Surrogate-model predictions

ML-r2SCAN+rVV10 run on Pm-3m YbIn (110) on Fm-3m PtSn2 (110) finished: work of separation (WoS) = 1.89 J/m^2
ML-r2SCAN+rVV10 run on F-43m AlAs (110) on P4mm PbTiO3 (100) finished: work of separation (WoS) = 1.08 J/m^2
ML-r2SCAN+rVV10 run on Fm-3m ScB12 (100) on Pm-3m HoMg (100) finished: work of separation (WoS) = 4.18 J/m^2
ML-r2SCAN+rVV10 run on Pm-3n W (110) on P4_2/mnm GeO2 (110) (remark: this method failed a lab check: work of separation) finished: work of separation (WoS) = 2.26 J/m^2
ML-r2SCAN+rVV10 run on Pm-3m Sc3InN (110) on F-43m TmNiSb (110) (remark: this method failed a lab check: work of separation) finished: work of separation (WoS) = 2.48 J/m^2
ML-r2SCAN+rVV10 run on P6_3mc AlN (10-10) on P2/c Lu2WO6 (100) finished: work of separation (WoS) = 1.78 J/m^2
ML-r2SCAN+rVV10 run on P2_1/c LaTaO4 (100) on P31c Si3N4 (10-10) finished: work of separation (WoS) = 2.27 J/m^2
ML-r2SCAN+rVV10 run on P-62m TaN (10-11) on Im-3m Ta (111) finished: work of separation (WoS) = 4.1 J/m^2
ML-r2SCAN+rVV10 run on P6/mmm ThNi2 (0001) on P6_3/m Ti3Se4 (11-20) finished: work of separation (WoS) = 2.01 J/m^2
ML-r2SCAN+rVV10 run on P6_3/mmc Ta2AlC (0001) on F-43m GaAs (111)A (remark: this method failed a lab check: work of separation) finished: work of separation (WoS) = 2.93 J/m^2
ML-r2SCAN+rVV10 run on Be(0001) on Zr-ended ZrB2(0001) (aluminium diboride structure) (remark: this method has passed no lab check, and failed one on pairs that react) finished: interfacial cleavage energy = 3.95 J/m^2
ML-r2SCAN+rVV10 run on P-3m1 Ta2C (01-11) on C2/m Ga2O3 (100) (remark: this method failed a lab check: work of separation) finished: work of separation (WoS) = 1.95 J/m^2
ML-r2SCAN+rVV10 run on Fm-3m Ni (110) on I4/mmm Gd2BiO2 (101) finished: work of separation (WoS) = 2.21 J/m^2
ML-r2SCAN+rVV10 run on Im-3m Fe (110) on Pm-3m Ti3InN (100) finished: work of separation (WoS) = 4.13 J/m^2
ML-r2SCAN+rVV10 run on Fm-3m TbAs (100) on I4/mmm In (101) finished: work of separation (WoS) = 0.85 J/m^2
ML-r2SCAN+rVV10 run on Fm-3m NaH (100) on Pa-3 RuTe2 (100) finished: work of separation (WoS) = 0.35 J/m^2